Surrogate-model predictions for possibly hypothetical materials (not calculations).

Calculations on C4H9ClN2 (space group C2/c) with ML-r²SCAN+rVV10 yield an estimated VBM–CBM gap of 4.95 eV.

With ML-r2SCAN, we obtain for LaRuZnAl2 (space group Imm2) an estimated VBM–CBM gap of 0.00 eV.

Calculations on Hg2BeTe3 (space group Pna21) with ML-r²SCAN+rVV10 yield an estimated VBM–CBM gap of 0.84 eV.

With ML-r2SCAN, we obtain for YZr2V3N3 (space group Pmm2) an estimated VBM–CBM gap of 0.00 eV.

With ML-r2SCAN, we obtain for Au8Sn (space group Cmcm) an estimated VBM–CBM gap of 0.00 eV.

With ML-r²SCAN+rVV10, we obtain for VAu3 (space group P63/m) an estimated VBM–CBM gap of 0.00 eV.

Calculations on Ba3Te2Se (space group Cc) with ML-r²SCAN+rVV10 yield an estimated VBM–CBM gap of 2.23 eV.

With ML-r2SCAN, we obtain for Sr22Sb8Te5Se5 (space group P21) an estimated VBM–CBM gap of 1.42 eV.

With ML-r2SCAN, we obtain for Mg7Fe3Zr (space group P-6m2) an estimated VBM–CBM gap of 0.00 eV.

With ML-r²SCAN+rVV10, we obtain for CuPdSe6 (space group P-1) an estimated VBM–CBM gap of 0.00 eV.

With ML-PBEsol, we obtain for LiTiBi2 (space group P4/mmm) an estimated VBM–CBM gap of 0.00 eV.

Calculations on Ca4MgS5 (space group Immm) with ML-rev-vdW-DF2 yield an estimated VBM–CBM gap of 2.48 eV.

Calculations on SnGa9Al2 (space group P6/mmm) with ML-r2SCAN yield an estimated VBM–CBM gap of 0.00 eV.

With ML-r2SCAN, we obtain for CaMg4Cd2 (space group P42/mnm) an estimated VBM–CBM gap of 0.00 eV.

Calculations on CdIn3Hg2As3Se3 (space group P21) with ML-r²SCAN+rVV10 yield an estimated VBM–CBM gap of 0.08 eV.

With ML-r2SCAN, we obtain for MgHfLa4 (space group P6/mmm) an estimated VBM–CBM gap of 0.00 eV.